{"formula": "Ba0.5Pb0.5SnO3/CaZrO3 heterojunction on La0.5Y0.5ScO3(001)", "xc": "an ML model of a dielectric-dependent hybrid + SOC", "remark": "this method failed a lab check", "band offset CBM(CaZrO3) − CBM(Ba0.5Pb0.5SnO3) [eV]": 2.5}
{"formula": "β-Al1.25Ga0.75O3/β-Al0.25In0.5Ga1.25O3 heterojunction on β-AlGaO3(−201)", "xc": "an ML model of a dielectric-dependent hybrid + SOC", "remark": "this method failed a lab check", "band offset CBM(β-Al0.25In0.5Ga1.25O3) − CBM(β-Al1.25Ga0.75O3) [eV]": -1.3}
{"formula": "β-Al1.25In0.25Ga0.5O3/β-AlIn0.5Ga0.5O3 heterojunction on β-Al0.5Ga1.5O3(010)", "xc": "an ML model of a dielectric-dependent hybrid + SOC", "remark": "this method failed a lab check", "band offset CBM(β-AlIn0.5Ga0.5O3) − CBM(β-Al1.25In0.25Ga0.5O3) [eV]": -0.8}
{"formula": "LaScO3/Ca0.5Pb0.5Sn0.75Ge0.25O3 heterojunction on Ba0.5Pb0.5TiO3(001)", "xc": "an ML model of a dielectric-dependent hybrid + SOC", "remark": "this method failed a lab check", "band offset CBM(Ca0.5Pb0.5Sn0.75Ge0.25O3) − CBM(LaScO3) [eV]": -2.5}
{"formula": "β-Al0.25In0.25Ga1.5O3/β-Al1.25In0.5Ga0.25O3 on β-Al0.75Ga1.25O3(001)", "xc": "an ML model of a dielectric-dependent hybrid + SOC", "remark": "this method failed a lab check", "band offset CBM(β-Al1.25In0.5Ga0.25O3) − CBM(β-Al0.25In0.25Ga1.5O3) [eV]": 0.4}
{"formula": "AgNbO3/Ca0.5Pb0.5SnO3 on KTaO3(001)", "xc": "an ML model of a dielectric-dependent hybrid + SOC", "remark": "this method failed a lab check", "band offset CBM(Ca0.5Pb0.5SnO3) − CBM(AgNbO3) [eV]": 1.2}
{"formula": "β-Al0.75In0.25GaO3/β-Al0.5Ga1.5O3 heterojunction on β-Al1.5Ga0.5O3(010)", "xc": "an ML model of a dielectric-dependent hybrid + SOC", "remark": "this method failed a lab check", "band offset CBM(β-Al0.5Ga1.5O3) − CBM(β-Al0.75In0.25GaO3) [eV]": 0.0}
{"formula": "PbZr0.25Ti0.75O3/NaSbO3 on LaAl0.75Lu0.25O3(001)", "xc": "an ML model of a dielectric-dependent hybrid + SOC", "remark": "this method failed a lab check", "band offset CBM(NaSbO3) − CBM(PbZr0.25Ti0.75O3) [eV]": -0.9}